- YRh5 on AlGaN2(10-10): ML-r2SCAN with HSE06 band edges (remark: this method failed a lab check) Schottky barrier height for electrons 2.11 eV
- trigonal Cs2BaCd2In2Br14 (P-31c, no. 163): ML-r2SCAN+rVV10 average electron effective mass 0.53 m_e
- Mo(110) bonded to MgTiO3(10−14) (ilmenite type): ML-r2SCAN+rVV10 with HSE06 band edges Schottky barrier height for electrons 0.91 eV
- rhombohedral KRhSeS (R3m, no. 160): ML-HSE06 optical dielectric constant 8.4
- amorphous La90Ni10 oxide: ML-r2SCAN+rVV10 (remark: a learned potential made the glass) E 77 GPa
- triclinic Ba3Ca3V5O4F19 (P-1, no. 2): ML-HSE06 optical dielectric constant 2.72
- MoB/InGaP2(001) interface: ML-r2SCAN with HSE06 band edges (remark: this method failed a lab check) Schottky barrier height for electrons 0.86 eV
- tetragonal ordered Ba0.5Ca1.5Zn8FePt3(1 1 0) slab (I4/mmm, no. 139): ML-PBEsol specific surface energy 1.12 J/m²
- Mo3Ru gate electrode on SiO2: ML-r2SCAN (remark: a learned potential made the glass) work of adhesion Wad for rigid separation 1.61 J/m²
- orthorhombic ZrZn(1 1 2) slab (Cmcm, no. 63): ML-r2SCAN work function φ 3.91 eV
- HgCdTe2 (P3m1), In on Cd's site, in the growth that favours it most: ML-r2SCAN+rVV10 with HSE06 band edges (remark: further charges may be stable) defect formation energy at mid-gap -0.11 eV
- monoclinic Sr4AgSn (C2/c, no. 15): ML-r2SCAN modulus of rigidity 10.8 GPa
- V(110) bonded to YTaO4(−111) (M′-fergusonite type): ML-r2SCAN+rVV10 (remark: this method failed a lab check) ideal work of separation (W_sep) 2.22 J/m²
- amorphous Al80P12Cu8 oxide: ML-r2SCAN+rVV10 (remark: a learned potential made the glass) mass density ρm 3.19 g/cm3
- cubic Sr4Ga6O12S (I-43m, no. 217): ML-r2SCAN average electron effective mass 0.38 m_e
- C16H16F3NO4 (Cm): ML-r2SCAN+rVV10 effective mass (holes) 13.4 m_e